## film of Al0.7Ga0.3O1.09N0.27 on InAlAs2
ML-r2SCAN with hybrid band edges results
remark: a learned potential made the glass; this method failed a lab check
conduction band offset (Al0.7Ga0.3O1.09N0.27 minus InAlAs2): 0.84 eV

## amorphous Si0.9Y0.1O1.95 on InGaAs2
ML-r2SCAN with hybrid band edges, after melting in r2SCAN results
remark: this method failed a lab check
conduction band offset (Si0.9Y0.1O1.95 minus InGaAs2): 4.47 eV

## film of Sc0.7Zn0.3O1.35 on 4H-SiC
ML-r2SCAN with hybrid band edges results
remark: a learned potential made the glass; this method failed a lab check
conduction band offset (Sc0.7Zn0.3O1.35 minus 4H-SiC): 0.08 eV

## film of Hf0.6Lu0.4O1.8 on single-layer MoS2
ML-r2SCAN with hybrid band edges results
remark: a learned potential made the glass; this method failed a lab check
conduction band offset (Hf0.6Lu0.4O1.8 minus MoS2): 2.86 eV

## film of Ta0.8Y0.2O2.3 on GaN
ML-r2SCAN with hybrid band edges results
remark: a learned potential made the glass; this method failed a lab check
conduction band offset (Ta0.8Y0.2O2.3 minus GaN): 1.41 eV

## film of Nb2O5 on InGaAs2
ML-r2SCAN with hybrid band edges results
remark: a learned potential made the glass; this method failed a lab check
conduction band offset (Nb2O5 minus InGaAs2): 1.40 eV

## film of LuScO3 on GaN
ML-r2SCAN with hybrid band edges results
remark: a learned potential made the glass; this method failed a lab check
conduction band offset (LuScO3 minus GaN): 1.58 eV

## film of Ti0.6Sm0.4O1.8 on GaN
ML-r2SCAN with hybrid band edges results
remark: a learned potential made the glass; this method failed a lab check; 4f levels left out
conduction band offset (Ti0.6Sm0.4O1.8 minus GaN): 0.99 eV

## film of Y0.8Si0.2O1.6 on InGaAs2
ML-r2SCAN with hybrid band edges results
remark: a learned potential made the glass; this method failed a lab check
conduction band offset (Y0.8Si0.2O1.6 minus InGaAs2): 3.02 eV

## film of P0.5B0.5O0.6Be0.6 on GaN
ML-r2SCAN with hybrid band edges results
remark: a learned potential made the glass; this method failed a lab check
conduction band offset (P0.5B0.5O0.6Be0.6 minus GaN): 2.24 eV

## film of Ga0.7La0.3O1.09N0.27 on GaN
ML-r2SCAN with hybrid band edges results
remark: a learned potential made the glass; this method failed a lab check
conduction band offset (Ga0.7La0.3O1.09N0.27 minus GaN): 0.81 eV

## film of Ta0.9B0.1O2.4 on 4H-SiC
ML-r2SCAN with hybrid band edges results
remark: a learned potential made the glass; this method failed a lab check
conduction band offset (Ta0.9B0.1O2.4 minus 4H-SiC): 0.37 eV